Machine-learning estimates, not calculations

When As on Si's site next to Pd on Si's site in diamond cubic Si in Fd-3m is calculated with ML-estimated HSE06 hybrid DFT (remark: shallow levels aren't counted), the charge-state transition level (+1/0) referenced to the VBM is 0.55 eV.
We ran ML-HSE06 hybrid DFT on the S-O pair (S_O–Oᵢ) in bixbyite In₂O₃ in Ia3̄ and found that its E_bind for EF = Ev + Eg/2 (positive = bound) is 1.98 eV.
When the Cd-F pair (Cd_Al–F_O) in θ-Al₂O₃ in C2/m is calculated with surrogate HSE06 hybrid DFT, the E_bind for n-type limit, EF = Ec (positive = bound) is 0.85 eV.
We ran estimated HSE06 hybrid DFT on Br hopping between interstitial positions in zinc-blende AlAs in F4̄3m (triply positive) and found that its migration barrier is 1.67 eV.
When the Ga-Sr pair (Ga_Al–Sr_Al) in wurtzite AlN in P6₃mc is calculated with estimated HSE06 hybrid DFT (remark: shallow levels aren't counted), the charge-state transition level (0/-1) referenced to the VBM is 1.28 eV.
When interstitial Fe next to interstitial K in monoclinic ZrO2 in P21/c is calculated with surrogate HSE06 hybrid DFT (remark: shallow levels aren't counted), the charge-state transition level (+1/-1) referenced to the VBM is 4.85 eV.
When the Al-Si pair (Al_Zn–Si_O) in wurtzite ZnO in P6₃mc is calculated with ML-estimated HSE06 hybrid DFT, the E_bind for n-type limit, EF = Ec (positive = bound) is -0.08 eV.
We ran ML-predicted HSE06 hybrid DFT on the Mg-Zn pair (Mg_Hf–Zn_Zr) in monoclinic ordered Hf₀.₅Zr₀.₅O₂ in Pc (alloy with ordered site occupancy) (remark: shallow levels aren't counted) and found that its charge-state transition level (-1/-2) under the CBM is 4.2 eV.
When Cr on C's site next to Ga on C's site in 3C-SiC in F-43m is calculated with ML-estimated HSE06 hybrid DFT, the E_bind for Cr_C•• + Ga_C× ⇌ (Cr_C-Ga_C)•• (positive = bound) is 0.61 eV.
When the As-S pair (As_Hf–S_O) in orthorhombic HfO₂ in Pca2₁ is calculated with ML-HSE06 hybrid DFT, the E_bind for neutral pair from neutral constituents (positive = bound) is 1.19 eV.
We ran ML-estimated HSE06 hybrid DFT on the Al-Cu pair (Al_Ga–Cuᵢ) in wurtzite GaN and found that its E_bind for Al_Ga× + Cuᵢ•• ⇌ (Al_Ga-Cuᵢ)•• (positive = bound) is 0.02 eV.
We ran ML-estimated HSE06 hybrid DFT on interstitial C next to interstitial Na in C in Fd-3m and found that its E_bind for Cᵢ× + Naᵢ• ⇌ (Cᵢ-Naᵢ)• (positive = bound) is 1.38 eV.
We ran ML-HSE06 hybrid DFT on Ag on Cd's site next to Nb on Cd's site in zinc-blende CdTe in F-43m and found that its E_bind for Ag_Cd′ + Nb_Cd• ⇌ (Ag_Cd-Nb_Cd)× (positive = bound) is 0.3 eV.
We ran ML-estimated HSE06 hybrid DFT on the Na-Zr pair (Na_Zn–Zr_Zn) in cubic ZnTe and found that its E_bind for Na_Zn′ + Zr_Zn•• ⇌ (Na_Zn-Zr_Zn)• (positive = bound) is 0.64 eV.
We ran ML-estimated HSE06 hybrid DFT on the Mg-Mg pair (Mg_Mo–Mg_Mo) in 2H-MoS₂ in P6₃/mmc (remark: shallow levels aren't counted) and found that its charge-state transition level (-2/-3) referenced to the VBM is 0.98 eV.
We ran surrogate HSE06 hybrid DFT on the Fe-Nb pair (Fe_Ga–Nb_Ga) in monoclinic Ga₂O₃ (remark: shallow levels aren't counted) and found that its charge-state transition level (0/-1) under the CBM is 0.17 eV.
When Cr migration by the interstitial mechanism in BN in F-43m (zinc-blende, charge 0) is calculated with ML-r2SCAN meta-GGA, the migration barrier is 1.53 eV.
We ran ML-estimated HSE06 hybrid DFT on P on Ga's site next to P on Ga's site in InGaZnO4 in P2/m (an ordered alloy) (remark: shallow levels aren't counted) and found that its charge-state transition level (+4/+2) referenced to the VBM is 2.16 eV.
We ran ML-predicted HSE06 hybrid DFT on the B-Hf pair (B_Hf–Hf_O) in hafnon (HfSiO₄) and found that its E_bind for B_Hf′ + Hf_O•• ⇌ (B_Hf-Hf_O)• (positive = bound) is 4.35 eV.
We ran ML-estimated HSE06 hybrid DFT on the In-Lu pair (In_Si–Lu_Si) in beta-Si₃N₄ in P6₃/m and found that its E_bind for n-type limit, EF = Ec (positive = bound) is -0.72 eV.
We ran ML-estimated HSE06 hybrid DFT on Hf on Si's site next to interstitial Cr in α-quartz SiO2 in P3221 and found that its E_bind for Hf_Si× + Crᵢ• ⇌ (Hf_Si-Crᵢ)• (positive = bound) is 0.3 eV.